These calculated values have been blurred a little, so none is exact.

The approximate DFT (r2SCAN) value of the ΔE vs. main interface site (Ge site, Ge interior) for substitutional Al on Ge or Si sites at the Ge/Si(111) interface (areal density 1.95 × 10¹⁴ cm⁻²) is about 0.0 eV.
In this work, the relative energy ΔE at the substitutional Ge site in the third atomic layer of Si0.25Ge0.75 (main interface site taken as zero) for selenium replacing germanium or silicon at the interface between the Ge layer and the Si0.25Ge0.75(001) substrate (areal density 1.59 × 10¹⁴ cm⁻²) (remark: the alloy is an ordered stand-in) at the approximate DFT (r2SCAN) level is about -0.03 eV.
For interstitial H paired with interstitial H in wurtzite BeO, the E(0/2−) - E_VBM at the approximate hybrid DFT (HSE06) level of theory is 6.78 eV.
According to approximate DFT (r2SCAN), the energy for Ga-site substitution in the second In0.25Ga0.75As atomic layer with respect to the main interfacial site for Ga- or In-site Al at the In0.25Ga0.75As-on-GaAs(001) interface (areal density 1.56 × 10¹⁴ cm⁻²) equals about 0.03 eV.
Note that the approximate r2SCAN (Ansatz, on a learned potential's structure, grain ang: 16, mesh ang: 24, relaxed ang: 11) ΔE_seg per defect for a Σ19(331) grain boundary in Ir with O in hole 1 is -1.7 eV.
Here the pair binding energy (energy cost of separating the pair) for neutral defects for a Zn-site vacancy paired with Li at the Zn position in zinc-blende ZnSe (remark: Li_Zn–v_Zn can rearrange into a lower defect) is given by approximate hybrid DFT (HSE06) as 0.30 eV.
The approximate PBE0 value of the E(−/2−) - E_VBM for O on N's site next to a vacancy of Al in wurtzite AlN (P63mc) is about 3.35 eV.
For a system consisting of trigonal La2O3(0001) on top of InSe(0001) [P63/mmc], the approximate r2SCAN+rVV10 with HSE06 band edges conduction-band offset (La2O3 minus InSe) is 4.08 eV.
The approximate DFT (r2SCAN) single-vacancy formation energy for Pt-vacancy-assisted migration of Pt-site Ni in fcc Pt is about 0.6 eV.
In the approximate r2SCAN+rVV10 description of hexagonal NbSe2(0001) on top of orthorhombic TlF3(010) (remark: this method failed a lab check: work of separation), the ideal work of separation (W_sep) is 0.06 J/m^2.
For a film of cubic LaRh2(110) on rhombohedral RbTmS2(10-11) (remark: this method failed a lab check: a barrier's change between two metals on one substrate; 4f levels left out), the approximate r2SCAN+rVV10 with HSE06 band edges Schottky barrier Φ_n is about 0.43 eV.
This section concerns a substitutional Pt impurity paired with a substitutional In impurity in Si-I, whose E_CBM - E(0/−) in approximate hybrid DFT (HSE06) is 0.74 eV.
With exchange and correlation described by approximate r2SCAN+rVV10 with HSE06 band edges, the Schottky barrier Φ_n for Sn(100) in contact with Ga2O3(100) (β-gallia type) is 0.57 eV.
The approximate DFT (r2SCAN) prediction for the migration barrier for 3D diffusion of Ti-vacancy-assisted migration of Ti-site Mo in rock-salt TiN (remark: The test that the top is a first-order saddle didn't settle) is 4.41 eV.
Approximate hybrid DFT (HSE06) E_seg (relative to bulk AlAs) for Mn in place of Al or Ga at the interface of AlAs on GaAs(001) (1.56×10¹⁴ per cm²): about -0.18 eV.
The pair binding energy (energy cost of separating the pair) for E_F at the CBM for Na at the Cd position paired with In at the Cd position in sphalerite-type CdTe, according to approximate hybrid DFT (HSE06), is 0.61 eV.
Modelling Al on Zn's site next to N on Se's site in zinc-blende ZnSe (F-43m) with approximate hybrid DFT (HSE06), one finds that the pair binding energy (energy cost of separating the pair) for neutral defects is about 3.55 eV.
Evaluating the valence-band offset (CaMg2N2 minus BeO) for P-3m1 CaMg2N2(10-11) on P63mc BeO(10-10) with approximate r2SCAN+rVV10 with HSE06 band edges gives about 4.3 eV.
